At the ML-HSE06 + spin-orbit coupling level, the ZnTe0.3125Se0.6875/Ge interface (substrate: Ge(110)) (remark: this method failed a lab check) shows a VBM of ZnSe0.6875Te0.3125 relative to Ge of -0.99 eV.
According to ML-HSE06 + spin-orbit coupling, the In0.75Al0.25As0.875Sb0.125/Ga0.125In0.875P interface (substrate: InAs(001)) (remark: this method failed a lab check) has a VBM of In0.75Al0.25As0.875Sb0.125 relative to In0.875Ga0.125P of 0.23 eV.
At the ML-HSE06 + spin-orbit coupling level, the Al0.8125In0.1875As/In0.125Al0.875As0.1875Sb0.8125 interface (substrate: GaAs0.3125Sb0.6875(001)) (remark: this method failed a lab check) shows a VBM of In0.1875Al0.8125As relative to In0.125Al0.875As0.1875Sb0.8125 of -0.61 eV.
According to ML-HSE06 + spin-orbit coupling, the AlP/In0.1875Al0.8125As0.4375Sb0.5625 interface (substrate: InAs0.875P0.125(001)) (remark: this method failed a lab check) has a VBM of AlP relative to In0.1875Al0.8125As0.4375Sb0.5625 of -0.49 eV.
At the ML-HSE06 + spin-orbit coupling level, In0.1875Al0.125Ga0.6875As/GaAs0.5625P0.4375 on GaAs(001) (remark: this method failed a lab check) shows a VBM of In0.1875Al0.125Ga0.6875As relative to GaAs0.5625P0.4375 of 0.14 eV.
According to ML-HSE06 + spin-orbit coupling, the Ga0.5625In0.4375As/In0.125Al0.875As0.625Sb0.375 interface (substrate: In0.25Ga0.75As(001)) (remark: this method failed a lab check) has a VBM of In0.4375Ga0.5625As relative to In0.125Al0.875As0.625Sb0.375 of -0.05 eV.
According to ML-HSE06 + spin-orbit coupling, the Ge0.875Si0.125/Ga0.5In0.5Sb interface (substrate: In0.5Ga0.5P(001)) (remark: this method failed a lab check) has a VBM of Si0.125Ge0.875 relative to In0.5Ga0.5Sb of -0.74 eV.
According to ML-HSE06 + spin-orbit coupling, the Ga0.875In0.125As/Al0.125Ga0.875As0.9375P0.0625 interface (substrate: GaAs(001)) (remark: this method failed a lab check) has a VBM of In0.125Ga0.875As relative to Al0.125Ga0.875As0.9375P0.0625 of 0.15 eV.
According to ML-HSE06 + spin-orbit coupling, the Mg0.8125Hg0.1875S/Ge0.53125Si0.46875 interface (substrate: Si(001)) (remark: this method failed a lab check) has a VBM of Hg0.1875Mg0.8125S relative to Si0.46875Ge0.53125 of -1.96 eV.
At the ML-HSE06 + spin-orbit coupling level, the Al0.75In0.25As/In0.125Ga0.875As0.125Sb0.875 interface (substrate: InP(001)) (remark: this method failed a lab check) shows a VBM of In0.25Al0.75As relative to In0.125Ga0.875As0.125Sb0.875 of -1.15 eV.
According to ML-HSE06 + spin-orbit coupling, In0.4375Ga0.5625As/In0.25Al0.75As on InAs(110) (remark: this method failed a lab check) has a VBM of In0.4375Ga0.5625As relative to In0.25Al0.75As of 0.29 eV.
According to ML-HSE06 + spin-orbit coupling, the GaP0.1875As0.8125/Ga0.875Al0.125As interface (substrate: AlAs0.9375P0.0625(110)) (remark: this method failed a lab check) has a VBM of GaAs0.8125P0.1875 relative to Al0.125Ga0.875As of 0.01 eV.
At the ML-HSE06 + spin-orbit coupling level, the ZnSe/In0.0625Al0.625Ga0.3125As0.4375Sb0.5625 interface (substrate: InP(001)) (remark: this method failed a lab check) shows a VBM of ZnSe relative to In0.0625Al0.625Ga0.3125As0.4375Sb0.5625 of -1.03 eV.
According to ML-HSE06 + spin-orbit coupling, the InP0.1875As0.8125/Al0.8125In0.1875Sb interface (substrate: InP(110)) (remark: this method failed a lab check) has a VBM of InAs0.8125P0.1875 relative to In0.1875Al0.8125Sb of -0.56 eV.
According to ML-HSE06 + spin-orbit coupling, Ge/Si0.59375Ge0.40625 on Al0.75Ga0.25P(001) (remark: this method failed a lab check) has a VBM of Ge relative to Si0.59375Ge0.40625 of 0.65 eV.
At the ML-HSE06 + spin-orbit coupling level, the In0.0625Al0.3125Ga0.625As0.25P0.75/AlAs interface (substrate: Sn(001)) (remark: this method failed a lab check) shows a VBM of In0.0625Al0.3125Ga0.625As0.25P0.75 relative to AlAs of 0.23 eV.
According to ML-HSE06 + spin-orbit coupling, the Ga0.875In0.125As/AlAs interface (substrate: In0.9375Ga0.0625P(001)) (remark: this method failed a lab check) has a VBM of In0.125Ga0.875As relative to AlAs of 0.54 eV.
At the ML-HSE06 + spin-orbit coupling level, the AlP/Al0.5625Ga0.4375As0.375Sb0.625 interface (substrate: Al0.1875Ga0.8125Sb(110)) (remark: this method failed a lab check) shows a VBM of AlP relative to Al0.5625Ga0.4375As0.375Sb0.625 of -0.71 eV.
According to ML-HSE06 + spin-orbit coupling, the AlSb0.75As0.25/InAs interface (substrate: In0.875Al0.125As(001)) (remark: this method failed a lab check) has a VBM of AlAs0.25Sb0.75 relative to InAs of 0.08 eV.
At the ML-HSE06 + spin-orbit coupling level, the In0.3125Al0.3125Ga0.375As/AlAs interface (substrate: InP(001)) (remark: this method failed a lab check) shows a VBM of In0.3125Al0.3125Ga0.375As relative to AlAs of 0.29 eV.
According to ML-HSE06 + spin-orbit coupling, the AlAs/In0.3125Al0.5625Ga0.125As interface (substrate: In0.1875Ga0.8125As(001)) (remark: this method failed a lab check) has a VBM of AlAs relative to In0.3125Al0.5625Ga0.125As of -0.27 eV.
According to ML-HSE06 + spin-orbit coupling, In0.25Al0.375Ga0.375N/Cd0.25Zn0.75O on GaN(0001) (remark: this method failed a lab check) has a VBM of In0.25Al0.375Ga0.375N relative to Cd0.25Zn0.75O of -0.20 eV.
According to ML-HSE06 + spin-orbit coupling, the Zn0.1875Mg0.8125Se0.625Te0.375/Ga0.5Al0.5Sb interface (substrate: GaSb(110)) (remark: this method failed a lab check) has a VBM of Zn0.1875Mg0.8125Se0.625Te0.375 relative to Al0.5Ga0.5Sb of -1.68 eV.
According to ML-HSE06 + spin-orbit coupling, the In0.125Al0.875As0.9375P0.0625/Hg0.5Mg0.5S0.875Se0.125 interface (substrate: GaAs(001)) (remark: this method failed a lab check) has a VBM of In0.125Al0.875As0.9375P0.0625 relative to Hg0.5Mg0.5S0.875Se0.125 of 0.88 eV.
At the ML-HSE06 + spin-orbit coupling level, the GaAs/GaSb interface (substrate: InP(001)) (remark: this method failed a lab check) shows a VBM of GaAs relative to GaSb of -0.66 eV.
According to ML-HSE06 + spin-orbit coupling, the InP/In0.1875Al0.8125As0.8125P0.1875 interface (substrate: GaAs(001)) (remark: this method failed a lab check) has a VBM of InP relative to In0.1875Al0.8125As0.8125P0.1875 of 0.16 eV.
At the ML-HSE06 + spin-orbit coupling level, the ZnSe/Mg0.6875Zn0.3125Te interface (substrate: GaP(110)) (remark: this method failed a lab check) shows a VBM of ZnSe relative to Zn0.3125Mg0.6875Te of -0.90 eV.
At the ML-HSE06 + spin-orbit coupling level, Al0.75Ga0.25As0.9375P0.0625/MgS on Ge(110) (remark: this method failed a lab check) shows a VBM of Al0.75Ga0.25As0.9375P0.0625 relative to MgS of 2.42 eV.
At the ML-HSE06 + spin-orbit coupling level, the In0.1875Ga0.8125As0.3125Sb0.6875/Al0.8125Ga0.1875As0.125Sb0.875 interface (substrate: AlSb(001)) (remark: this method failed a lab check) shows a VBM of In0.1875Ga0.8125As0.3125Sb0.6875 relative to Al0.8125Ga0.1875As0.125Sb0.875 of 0.34 eV.
At the ML-HSE06 + spin-orbit coupling level, the GaSb/Al0.125In0.875As interface (substrate: InP(001)) (remark: this method failed a lab check) shows a VBM of GaSb relative to In0.875Al0.125As of 0.81 eV.
At the ML-HSE06 + spin-orbit coupling level, ZnSe0.6875Te0.3125/MgS on GaAs(001) (remark: this method failed a lab check) shows a VBM of ZnSe0.6875Te0.3125 relative to MgS of 2.24 eV.
At the ML-HSE06 + spin-orbit coupling level, the Ga0.4375In0.5625As/Ga0.75In0.25As interface (substrate: InP(110)) (remark: this method failed a lab check) shows a VBM of In0.5625Ga0.4375As relative to In0.25Ga0.75As of -0.06 eV.